{"compound": "ScGaP2", "space_group": "P-4m2", "system": "(112) surface, from the bulk band edges", "method": "ML-HSE06", "electron affinity [eV]": 3.43}
{"compound": "Mn2GeO6(0001) slab", "space_group": "#162", "system": "from the bulk band edges", "method": "ML-r2SCAN+U", "electron affinity [eV]": 7.14}
{"compound": "BaTeSe(010) slab", "space_group": "#9", "system": "from the bulk band edges", "method": "ML-r2SCAN+rVV10", "electron affinity [eV]": 3.64}
{"compound": "Mg3MnH7(11-20) slab", "space_group": "#194", "system": "from the bulk band edges", "method": "ML-HSE06", "electron affinity [eV]": 1.67}
{"compound": "ZnS2(2-1-12) slab", "space_group": "#162", "system": "from the bulk band edges", "method": "ML-HSE06", "electron affinity [eV]": 3.60}
{"compound": "Cs2RuBr2Cl4(114) slab", "space_group": "#139", "system": "from the bulk band edges", "method": "ML-r2SCAN+rVV10", "electron affinity [eV]": 5.48}
{"compound": "BaSr2ScS4F(112) slab", "space_group": "#140", "system": "from the bulk band edges", "method": "ML-r2SCAN", "electron affinity [eV]": 2.07}
{"compound": "KTl2BO3(100) slab", "space_group": "#62", "system": "from the bulk band edges", "method": "ML-HSE06", "electron affinity [eV]": 2.15}
{"compound": "Cs4Li7Ni3O7", "space_group": "P1", "system": "(-211) surface, from the bulk band edges", "method": "ML-HSE06", "electron affinity [eV]": 0.98}
{"compound": "Cs2LuP2S7(001) slab", "space_group": "#5", "system": "from the bulk band edges", "method": "ML-HSE06", "electron affinity [eV]": 1.62}
{"compound": "NaNdSe2", "space_group": "R-3m", "system": "(0001) surface, from the bulk band edges", "method": "ML-r2SCAN+rVV10", "remark": "4f levels left out", "electron affinity [eV]": 1.62}
{"compound": "NaAg3Sb4Te2S6O32", "space_group": "C2/m", "system": "(10-1) surface, from the bulk band edges", "method": "ML-r2SCAN", "electron affinity [eV]": 4.04}
{"compound": "MgS2O5(110) slab", "space_group": "#15", "system": "from the bulk band edges", "method": "ML-HSE06", "electron affinity [eV]": 2.49}
{"compound": "AgNO3", "space_group": "P4332", "system": "(111) surface, from the bulk band edges", "method": "ML-HSE06", "electron affinity [eV]": 3.78}
{"compound": "Na2Ca3O4", "space_group": "Immm", "system": "(011) surface, from the bulk band edges", "method": "ML-r2SCAN", "electron affinity [eV]": -0.08}
{"compound": "NaVZnBO5(111) slab", "space_group": "#2", "system": "from the bulk band edges", "method": "ML-r2SCAN", "electron affinity [eV]": 3.73}
{"compound": "Cs2Sc2O(PO4)2(001) slab", "space_group": "#2", "system": "from the bulk band edges", "method": "ML-HSE06", "electron affinity [eV]": -0.09}
{"compound": "ordered YCu2Si0.5Sn0.5Te2Se2(201) slab", "space_group": "#2", "system": "from the bulk band edges", "method": "ML-HSE06", "electron affinity [eV]": 4.01}
{"compound": "KCu2(SO4)2(OH)2", "space_group": "C2/m", "system": "(20-1) surface, from the bulk band edges", "method": "ML-r2SCAN", "electron affinity [eV]": 7.18}
{"compound": "Rb3In2Br9(10-10) slab", "space_group": "#194", "system": "from the bulk band edges", "method": "ML-HSE06", "electron affinity [eV]": 3.67}
{"compound": "PbI2(001) slab", "space_group": "#62", "system": "from the bulk band edges", "method": "ML-HSE06", "electron affinity [eV]": 3.24}
{"compound": "YAg3Fe4O12", "space_group": "Im-3", "system": "(100) surface, from the bulk band edges", "method": "ML-r2SCAN+U", "electron affinity [eV]": 5.55}
{"compound": "NiSnO3(01-12) slab", "space_group": "#148", "system": "from the bulk band edges", "method": "ML-r2SCAN", "electron affinity [eV]": 4.22}
{"compound": "MgBe3Se4(120) slab", "space_group": "#31", "system": "from the bulk band edges", "method": "ML-HSE06", "electron affinity [eV]": 2.46}
{"compound": "Ag2InAsS4(01-1) slab", "space_group": "#1", "system": "from the bulk band edges", "method": "ML-r2SCAN", "electron affinity [eV]": 4.39}
{"compound": "TlAl(SO4)2(01-11) slab", "space_group": "#164", "system": "from the bulk band edges", "method": "ML-HSE06", "electron affinity [eV]": 1.58}
{"compound": "GdSbO4(31-2) slab", "space_group": "#15", "system": "from the bulk band edges", "method": "ML-HSE06", "electron affinity [eV]": 3.61}
{"compound": "BaMg3O4(010) slab", "space_group": "#65", "system": "from the bulk band edges", "method": "ML-HSE06", "electron affinity [eV]": 0.28}
{"compound": "YSc3S6(100) slab", "space_group": "#11", "system": "from the bulk band edges", "method": "ML-HSE06", "electron affinity [eV]": 4.33}
{"compound": "Zn2BeTe3", "space_group": "Cc", "system": "(101) surface, from the bulk band edges", "method": "ML-HSE06", "electron affinity [eV]": 2.80}
{"compound": "Ca3AsN(110) slab", "space_group": "#12", "system": "from the bulk band edges", "method": "ML-HSE06", "electron affinity [eV]": 1.19}
{"compound": "BaNd2ZnO5(112) slab", "space_group": "#140", "system": "from the bulk band edges", "method": "ML-HSE06", "remark": "4f levels left out", "electron affinity [eV]": 0.79}